Estimated by a model fitted to DFT

With ML-predicted HSE, we obtain for Be on Si's site next to Nb on Ge's site in zinc-blende SiGe in F-43m (an ordered alloy) a pairing energy (positive = bound) for Be_Si⁻² + Nb_Ge⁺¹ -> (Be_Si–Nb_Ge)⁻¹ of 1.04 eV. With ML-HSE, we obtain for the Zn_Al–W_Al pair in sapphire (Al2O3) a pairing energy (positive = bound) for W_Al⁻² + Zn_Al⁻¹ -> (W_Al–Zn_Al)⁻³ of -0.67 eV. With ML-predicted HSE, we obtain for the Cr_i–Ti_Si pair in 4H-SiC in P63mc, No. 186 a pairing energy (positive = bound) for Fermi energy at the conduction band edge of 0.98 eV. Calculations on B on C's site next to interstitial Be in C in Fd-3m with ML-predicted HSE yield a pairing energy (positive = bound) for B_C⁻¹ + Be_i⁺¹ + h⁺ -> (B_C–Be_i)⁺¹ of 1.59 eV. With estimated HSE, we obtain for the V_O–Mo_Ga pair in beta-Ga2O3 a pairing energy (positive = bound) for Fermi energy at the conduction band edge of 0.4 eV. With ML-estimated HSE, we obtain for the O_i–Zn_Ca pair in CaF2 in Fm-3m, No. 225 a pairing energy (positive = bound) for Zn_Ca⁺¹ + O_i⁺¹ -> (Zn_Ca–O_i)⁺² of 0.32 eV. With ML-estimated HSE, we obtain for the Zn_Si–Ge_Si pair in low quartz (SiO2) a pairing energy (positive = bound) for Ge_Si⁰ + Zn_Si⁰ -> (Ge_Si–Zn_Si)⁰ of 0.26 eV. With ML-predicted HSE, we obtain for the K_i–Zr_Sc pair in cubic Sc2O3 a pairing energy (positive = bound) for neutral pair from neutral constituents of 1.01 eV. Calculations on the Sn_Al–B_Al pair in AlN with surrogate HSE yield a pairing energy (positive = bound) for neutral pair from neutral constituents of 0.48 eV. With ML-predicted HSE, we obtain for the Zr_Hf–Fe_Hf pair in monoclinic HfO2 in P21/c, No. 14 a pairing energy (positive = bound) for neutral pair from neutral constituents of 0.03 eV. Calculations on the N_O–Ba_Zr pair in m-ZrO2 with ML-estimated HSE yield a pairing energy (positive = bound) for Ba_Zr⁻² + N_O⁺¹ -> (Ba_Zr–N_O)⁻¹ of 1.52 eV. With ML-HSE, we obtain for the H_i–Na_Ge pair in rutile GeO2 a pairing energy (positive = bound) for Na_Ge⁻² + H_i⁺¹ -> (Na_Ge–H_i)⁻¹ of 1.68 eV. Calculations on the Sc_La–I_O pair in rhombohedral LaAlO3 with ML-predicted HSE yield a pairing energy (positive = bound) for neutral pair from neutral constituents of 0.68 eV. With ML-estimated HSE, we obtain for the S_O–Nb_Sn pair in α-SnO in P4/nmm, No. 129 a pairing energy (positive = bound) for Nb_Sn⁺¹ + S_O⁰ -> (Nb_Sn–S_O)⁺¹ of 0.03 eV. Calculations on Ti on Ga's site next to interstitial Mn in zinc-blende GaP in F-43m with estimated HSE yield a pairing energy (positive = bound) for Fermi energy at mid-gap of 0.56 eV. Calculations on the Y_Si–Re_Si pair in hafnon (HfSiO4) with ML-predicted HSE yield a pairing energy (positive = bound) for Fermi energy at the valence band edge of -0.76 eV. With ML-predicted HSE, we obtain for the Si_i–Pd_Si pair in Si a pairing energy (positive = bound) for neutral pair from neutral constituents of 2.47 eV. Calculations on the Li_i–Ti_W pair in 2H-WSe2 with ML-HSE yield a pairing energy (positive = bound) for Ti_W⁻¹ + Li_i⁺¹ -> (Ti_W–Li_i)⁰ of 0.48 eV. With surrogate HSE, we obtain for the Ni_i–Li_Cd pair in CdTe a pairing energy (positive = bound) for Li_Cd⁻¹ + Ni_i⁰ -> (Li_Cd–Ni_i)⁻¹ of 0.2 eV. Calculations on the Zr_Ga–Zn_Ga pair in InGaZnO4 in P2/m, No. 10 (an ordered alloy) with ML-predicted HSE yield a pairing energy (positive = bound) for Fermi energy at the conduction band edge of 0.51 eV. Calculations on the Y_B–P_N pair in h-BN with ML-estimated HSE yield a pairing energy (positive = bound) for P_N⁺² + Y_B⁺¹ -> (P_N–Y_B)⁺³ of 2.15 eV. Calculations on the Li_i–C_Si pair in beta-Si3N4 with estimated HSE yield a pairing energy (positive = bound) for Fermi energy at the conduction band edge of 2.17 eV. Calculations on Mg on Zr's site next to P on O's site in HfZrO4 in Pc (an ordered alloy) with ML-predicted HSE yield a pairing energy (positive = bound) for Mg_Zr⁻² + P_O⁺³ -> (Mg_Zr–P_O)⁺¹ of 2.19 eV. With estimated HSE, we obtain for the N_S–In_Zn pair in zinc-blende ZnS in F-43m, No. 216 a pairing energy (positive = bound) for neutral pair from neutral constituents of 3.79 eV.